Machine-learning estimates, not calculations

anatase TiO2, interstitial Cl atom, q = +3 by ML-estimated HSE06 -> migration energy 1.38 eV
diamond cubic Si, H_i interstitial beside substitutional Mn on the Si sublattice by surrogate HSE06 -> binding energy (positive if they attract) (between neutral defects) 1.43 eV
GaSb, Cu on interstitial sites [0], zinc-blende by surrogate r2SCAN -> activation energy for migration 0.26 eV
β-Ga2O3, barium replacing a gallium atom next to silicon at a gallium site by surrogate HSE06 (remark: shallow levels aren't counted) -> energy of the +2/+1 transition below the conduction band bottom 3.5 eV
wurtzite AlN in P63mc, Ca substituting for Al and the As-on-N substitution side by side by surrogate HSE06 -> binding energy for As_N(+1) + Ca_Al(-1) → As_N–Ca_Al(0) 0.82 eV
sphalerite ZnTe, nearest-neighbor pair of substitutional nitrogen on the tellurium sublattice and an Ag_Zn substitution by estimated HSE06 (remark: shallow levels aren't counted) -> -1/-2 charge-state transition energy above the VBM 0.66 eV
zinc-blende GaAs in F-43m, Mo on Ga's site next to P on As's site by surrogate HSE06 (remark: shallow levels aren't counted) -> +1/0 level relative to the VBM 0.69 eV
CoSi2 in Fm-3m, I migration by the vacancy mechanism, fluorite-type, on Co's site, paired with a vacancy of Co by ML-estimated r2SCAN -> kinetic barrier to long-range diffusion 2.93 eV
3C-SiC, complex of a C vacancy and interstitial Li by surrogate HSE06 (remark: shallow levels aren't counted) -> +1/0 thermodynamic level below the CBM 0.3 eV
θ-Al2O3, silver on the aluminum site next to arsenic in place of one oxygen atom by estimated HSE06 -> complex binding energy, Ag_Al(-1) + As_O(+1) → Ag_Al–As_O(0) 2.54 eV
HfZrO4 in Pc, complex of the Co_i defect and Fe at an interstitial site at nearest-neighbour separation, an ordered alloy by ML-HSE06 (remark: shallow levels aren't counted) -> +3/+2 ionization level above the VBM 2.57 eV
monoclinic HfO2, Cr interstitial directly beside a single N atom replacing O by ML-predicted HSE06 (remark: shallow levels aren't counted) -> transition level above valence band (-1/-2) 5.25 eV
zinc-blende GaP, Ga monovacancy paired with the Lu-on-Ga substitution at nearest-neighbour distance by ML-predicted HSE06 -> complex binding energy for total charge -2 0.36 eV
rhombohedral LaAlO3, As_i, q = +5 by ML-predicted r2SCAN -> migration energy 2.59 eV
monoclinic ZrO2 in P21/c, Nb occupying one Zr site adjacent to a single Nb atom replacing Zr by surrogate HSE06 -> binding energy in the neutral charge state 0.12 eV
bulk 2H-WSe2, Nb_W substitution next to a Fe interstitial by estimated HSE06 -> neutral-state association energy 1.78 eV